These calculated values have been blurred a little, so none is exact

{"formula": "diamond cubic Si", "sg": "Fd-3m", "case": "Zn_Si substitutional defect and an interstitial Li atom on neighbouring sites", "xc": "approximate HSE06", "binding energy, neutral complex from neutral partners [eV]": 1.62}
{"formula": "hexagonal La2O3", "sg": "P-3m1", "case": "nearest-neighbor pair of Y in place of one La atom and Hf in place of one La atom", "xc": "approximate HSE06", "remark": "a level of Hf_La(0) may be missing", "binding energy in the neutral charge state [eV]": -0.05}
{"formula": "cubic Sc2O3", "sg": "Ia-3", "case": "aluminum atom occupying a scandium site next to magnesium on the scandium site", "xc": "approximate HSE06", "remark": "the host may rearrange around Al_Sc–Mg_Sc(+2); the host may rearrange around Mg_Sc(+1)", "binding energy for Al_Sc(+1) + Mg_Sc(+1) → Al_Sc–Mg_Sc(+2) [eV]": 0.14}
{"formula": "zinc-blende SiGe", "sg": "F-43m", "case": "substitutional boron on the silicon sublattice next to interstitial oxygen, an ordered alloy", "xc": "approximate HSE06", "remark": "B_Si(-1) can rearrange into a lower defect", "binding energy when E_F lies at the valence band's top [eV]": 0.54}
{"formula": "monoclinic ZrO2", "sg": "P21/c", "case": "Ga on the Zr sublattice as a nearest neighbour of the N-on-O substitution", "xc": "approximate HSE06", "energy lowering upon pairing, Ga_Zr(-1) + N_O(-1) → Ga_Zr–N_O(-2) [eV]": -0.02}
{"formula": "zinc-blende GaAs", "case": "B at a Ga site paired with a Li atom at an interstitial site", "xc": "approximate HSE06", "binding energy for E_F pinned at the conduction band's bottom [eV]": -0.19}
{"formula": "rock-salt MgO", "case": "Li_Mg-Sc_Mg pair", "xc": "approximate HSE06", "energy released by the reaction Li_Mg(0) + Sc_Mg(+1) → Li_Mg–Sc_Mg(+1) [eV]": -0.09}
{"formula": "wurtzite ZnO", "case": "complex of an Ag atom occupying a Zn site and substitutional Li on the Zn sublattice", "xc": "approximate HSE06", "remark": "Li_Zn probably holds its hole too weakly here", "complex binding energy, Ag_Zn(+1) + Li_Zn(-1) → Ag_Zn–Li_Zn(0) [eV]": 0.36}
{"formula": "polar orthorhombic HfO2", "case": "nearest-neighbour pair of a single F atom replacing O and the La-on-Hf substitution", "xc": "approximate HSE06", "binding energy (attraction positive) for F_O(+1) + La_Hf(-1) → F_O–La_Hf(0) [eV]": 0.71}
{"formula": "4H-SiC", "case": "one P atom in place of a host C atom immediately neighbouring O substituting for C", "xc": "approximate HSE06", "equilibrium binding energy at the valence band's top [eV]": -0.85}
{"formula": "α-Al2O3", "case": "Ti occupying one Al site in the first coordination shell of Y on the Al sublattice", "xc": "approximate HSE06", "binding energy associated with Ti_Al(+1) + Y_Al(0) → Ti_Al–Y_Al(+1) [eV]": 0.04}
{"formula": "beta-Si3N4", "sg": "P63/m", "case": "Hf on the Si site paired with the Si vacancy", "xc": "approximate HSE06", "remark": "Hf_Si–v_Si(0) can rearrange into a lower defect; the host may rearrange around Hf_Si–v_Si(0); Hf_Si–v_Si can rearrange into a lower defect; v_Si can rearrange into a lower defect", "binding energy in the neutral charge state [eV]": 1.69}
{"formula": "diamond-cubic Ge", "case": "complex of Bi on the Ge sublattice and a single P atom replacing Ge at nearest-neighbour separation", "xc": "approximate HSE06", "complex binding energy for total charge +2 [eV]": -0.59}
{"formula": "β-Ga2O3", "case": "nearest-neighbor pair of a H interstitial and Mg on the Ga site", "xc": "approximate HSE06", "pair binding energy (Mg_Ga(0) + H_i(+1) → Mg_Ga–H_i(+1)) [eV]": 0.45}
{"formula": "2H-WSe2", "case": "V_Se-V_Se complex", "xc": "approximate HSE06", "binding energy (positive if they attract) (v_Se(-1) + v_Se(0) → v_Se–v_Se(-1)) [eV]": 0.67}
{"formula": "HfZrO4", "sg": "Pc", "case": "F_O-N_O pair, an ordered alloy", "xc": "approximate HSE06", "remark": "the host may rearrange around F_O–N_O(+6); F_O–N_O(+6) may not be converged; the host may rearrange around N_O(+5); N_O(+5) may not be converged", "binding energy (attraction positive) for F_O(+1) + N_O(+5) → F_O–N_O(+6) [eV]": -1.08}
{"formula": "crystalline InGaZnO4, with Ga and Zn ordered in rows", "case": "N_O substitutional defect and Al on the Ga sublattice on neighbouring sites", "xc": "approximate HSE06", "energy lowering upon pairing, Al_Ga(0) + N_O(-1) → Al_Ga–N_O(-1) [eV]": -0.51}
{"formula": "Si2N2O", "sg": "Cmc21", "case": "C_N substitution paired with N at an O site", "xc": "approximate HSE06", "binding energy (positive if they attract) (C_N(0) + N_O(+1) → C_N–N_O(+1)) [eV]": 0.92}
{"formula": "α-SnO", "sg": "P4/nmm", "case": "interstitial H beside Y in place of one Sn atom", "xc": "approximate HSE06", "binding energy (positive if they attract) (Fermi level at the valence band's top) [eV]": 0.04}
{"formula": "cubic Y2O3", "sg": "Ia-3", "case": "nitrogen on the oxygen site beside a F_O substitution", "xc": "approximate HSE06", "binding energy of the pair in charge state +1 [eV]": -0.14}
{"formula": "anatase TiO2", "case": "substitutional Mg on the Ti site immediately neighbouring a single Y atom replacing Ti", "xc": "approximate HSE06", "energy released by the reaction Mg_Ti(-2) + Y_Ti(-1) → Mg_Ti–Y_Ti(-3) [eV]": -0.23}
{"formula": "zircon-type HfSiO4", "case": "N occupying one O site immediately neighbouring Ti at a site normally held by Hf", "xc": "approximate HSE06", "pair binding energy (N_O(+1) + Ti_Hf(0) → N_O–Ti_Hf(+1)) [eV]": 0.58}
{"formula": "bixbyite In2O3", "sg": "Ia-3", "case": "one Al atom in place of a host In atom paired with Mg at a site normally held by In at nearest-neighbour distance", "xc": "approximate HSE06", "remark": "the host may rearrange around Al_In–Mg_In(+1)", "complex binding energy for total charge +1 [eV]": 0.01}
{"formula": "2H-WS2", "sg": "P63/mmc", "case": "C_S substitutional defect with a single C atom replacing S as its nearest neighbour", "xc": "approximate HSE06", "charge-neutral pair binding energy [eV]": 0.95}
{"formula": "wurtzite AlN", "case": "Li on Al's site next to Sc on Al's site", "xc": "approximate HSE06", "charge-conserving binding energy for Li_Al(+1) + Sc_Al(0) → Li_Al–Sc_Al(+1) [eV]": 0.42}
{"formula": "alpha-CaF2", "case": "La substituting for Ca next to substitutional Y on the Ca sublattice", "xc": "approximate HSE06", "remark": "the host may rearrange around La_Ca–Y_Ca(-1); the host may rearrange around Y_Ca(-1)", "association energy for La_Ca(0) + Y_Ca(-1) → La_Ca–Y_Ca(-1) [eV]": 1.23}
{"formula": "cubic GaP", "case": "one H atom in an interstitial position and one S atom in place of a host P atom on neighbouring sites", "xc": "approximate HSE06", "binding energy (positive if they attract) (Fermi level at the conduction band's bottom) [eV]": 1.03}
{"formula": "α-quartz SiO2", "case": "B on Si's site next to Sn on Si's site", "xc": "approximate HSE06", "remark": "the host may rearrange around B_Si–Sn_Si(-3); B_Si–Sn_Si(-3) may not be converged", "Fermi-level-dependent binding energy at the conduction band's bottom [eV]": 0.53}
{"formula": "rhombohedral LaAlO3", "sg": "R-3c", "case": "Si at a site normally held by Al and interstitial H on neighbouring sites", "xc": "approximate HSE06", "binding energy of the pair in charge state 0 [eV]": 0}
{"formula": "2H-MoS2", "sg": "P63/mmc", "case": "nearest-neighbor pair of a S vacancy and Re replacing a Mo atom", "xc": "approximate HSE06", "remark": "the donor level of Re_Mo is probably too deep", "binding energy (attraction positive) for Re_Mo(+1) + v_S(0) → Re_Mo–v_S(+1) [eV]": 0.11}
{"formula": "zinc-blende ZnSe", "case": "V_Se-V_Se complex", "xc": "approximate HSE06", "binding energy at E_F = mid-gap [eV]": 0.13}